Neural-network predictions for real and hypothetical materials (not simulated directly):

compound & functional & remark & work of interfacial separation [J/m²] \\
\hline
stannite Cu$_2$CdSnTe$_4$ (001)/cubic GaAs (100) junction, coincidence cell 2 & ML-r2SCAN+rVV10 & this method failed a lab check & 1.14 \\
tetragonal KN$_3$ (100)/tetragonal ZrO$_2$ (001) junction & ML-r2SCAN+rVV10 & this method failed a lab check & 0.73 \\
fcc Cu (110)/orthorhombic InS (101) junction & ML-r2SCAN+rVV10 & this method failed a lab check & 1.64 \\
Im-3 IrP3(100) on Pm-3m SrTiO3(100) & ML-r2SCAN+rVV10 & this method failed a lab check & 1.07 \\
tetragonal Rb$_2$HgO$_2$ (001)/delafossite PtCoO$_2$ (0001) junction & ML-r2SCAN+rVV10 & this method failed a lab check & 1.24 \\
Fm-3m Ar(110) on F-43m InP(110) & ML-r2SCAN+rVV10 & this method failed a lab check & 0.12 \\
cubic NiAl (110)/rhombohedral CaCN$_2$ (11$\bar{2}$0) junction, coincidence cell 3 & ML-r2SCAN+rVV10 & this method failed a lab check & 0.81 \\
cubic GaP (110)/α-ThSiO$_4$ (100) junction & ML-r2SCAN+rVV10 & this method failed a lab check & 0.95 \\
Im-3m Li(110) on P63/mmc YCuO2(10-10) & ML-r2SCAN+rVV10 & this method failed a lab check & 1.20 \\
cubic ZnSe (110)/cubic SrTe (100) junction & ML-r2SCAN+rVV10 & this method failed a lab check & 0.31 \\
cubic RbBr (100)/tetragonal InBi (001) junction & ML-r2SCAN+rVV10 & this method failed a lab check & 0.22 \\
cubic BAs (110)/rhombohedral B (10$\bar{1}$1) junction & ML-r2SCAN+rVV10 & this method failed a lab check & 2.70 \\
6H SiC (10$\bar{1}$0)/orthorhombic RuAs$_2$ (010) junction & ML-r2SCAN+rVV10 & this method failed a lab check & 2.55 \\
cubic RbCl (100)/tetragonal BaSrTi$_2$O$_6$ (110) [perovskite (100)] junction & ML-r2SCAN+rVV10 & this method failed a lab check & 0.70 \\
C2/m Al2O3(100) on P-4m2 Ga2AsP(001) [zincblende (100)] & ML-r2SCAN+rVV10 & this method failed a lab check & 0.53 \\
cubic ZrC (100)/fcc Au (111) junction & ML-r2SCAN+rVV10 & this method failed a lab check & 1.99 \\
cubic SrHg (110)/cubic MgSe (100) junction & ML-r2SCAN+rVV10 & this method failed a lab check & 0.72 \\
cubic GaSb (111)A/ferroelectric orthorhombic HfO$_2$ (110) junction & ML-r2SCAN+rVV10 & this method failed a lab check & 1.04 \\
cubic BP (110)/cubic ScAs (100) junction & ML-r2SCAN+rVV10 & this method failed a lab check & 1.05 \\
P63/mmc WS2(0001) on I-42m Cu2ZnGeS4(001) & ML-r2SCAN+rVV10 & this method failed a lab check & 0.44 \\
Immm RbO(011) on R-3m RbNdO2(10-14) & ML-r2SCAN+rVV10 & this method failed a lab check & 0.35 \\
antifluorite Li$_2$O (111)/1T-PtTe$_2$ (0001) junction & ML-r2SCAN+rVV10 & this method failed a lab check & 0.36 \\
tetragonal FePt (101)/TiO$_2$ (100) (P4$_2$/mnm) junction & ML-r2SCAN+rVV10 & this method failed a lab check & 1.28 \\
tetragonal Sr$_2$TiO$_4$ (001)/β-TeO$_3$ (10$\bar{1}$1) junction & ML-r2SCAN+rVV10 & this method failed a lab check & 1.65 \\